crystal & method & remark & hole barrier from the first layer into the second [eV] \\
\hline
LaScO$_3$/NaSbO$_3$ heterojunction grown on PbZrO$_3$(001) & an ML model of a dielectric-dependent hybrid + spin-orbit coupling & this method failed a lab check & 0.31 \\
PbZrO$_3$/CaHfO$_3$ heterojunction grown on KNbO$_3$(001) & an ML model of a dielectric-dependent hybrid + spin-orbit coupling & this method failed a lab check & 1.13 \\
NaTa$_{0.25}$Nb$_{0.75}$O$_3$/LaScO$_3$ heterojunction grown on BiScO$_3$(001) & an ML model of a dielectric-dependent hybrid + spin-orbit coupling & this method failed a lab check & 0.23 \\
β-Ga$_2$O$_3$/β-Al$_{0.5}$In$_{0.5}$GaO$_3$ heterojunction grown on β-Ga$_2$O$_3$($\bar{2}$01) & an ML model of a dielectric-dependent hybrid + spin-orbit coupling & this method failed a lab check & -0.41 \\